Estimated by a model fitted to DFT

Crystal; Method; Remark; Work of separation W_sep [J/m2]
I4/mmm tungsten disilicide (001) on top of P4_2/mnm titanium dioxide (100); ML-estimated r2SCAN+rVV10; this method failed a lab check: work of separation; 1.7
Pm-3m SmRh (110) on top of Im-3m cesium (100); ML-estimated r2SCAN+rVV10; -; 0.7
Pm-3m ErMg (100) on top of Im-3m niobium (110); ML-estimated r2SCAN+rVV10; -; 2.9
I4/mmm diplatinum silicide (100) on top of R-3 calcium hexafluoroplatinate (01-12); ML-estimated r2SCAN+rVV10; this method failed a lab check: work of separation; 0.7
Pm-3m Ti3AlN (100) on top of Fm-3m aluminum (110); ML-estimated r2SCAN+rVV10; -; 2.3
Pa-3 magnesium ditelluride (100) on top of R3m germanium telluride (11-20); ML-estimated r2SCAN+rVV10; -; 0.3
P6/mmm NbAu2 (10-10) on top of Pnma nickel monosilicide (001); ML-estimated r2SCAN+rVV10; -; 3.9
P6_3/mmc magnesium (10-11) on top of Fdd2 Ba3P4 (110); ML-estimated r2SCAN+rVV10; this method failed a lab check: work of separation; 0.8
R-3m Bi3Se4 (0001) on top of F-43m aluminum antimonide (111)B; ML-estimated r2SCAN+rVV10; this method failed a lab check: work of separation; 0.3
I-42d magnesium germanium phosphide (110) on top of Cmc2_1 bismuth metasilicate (110); ML-estimated r2SCAN+rVV10; -; 1.4
I4/mcm copper dialuminide (110) on top of I-42m Ag2BaGeS4 (110); ML-estimated r2SCAN+rVV10; this method failed a lab check: work of separation; 1.3
Cmcm zirconium disilicide (010) on top of Fm-3m potassium hydride (100); ML-estimated r2SCAN+rVV10; this method failed a lab check: work of separation; 0.7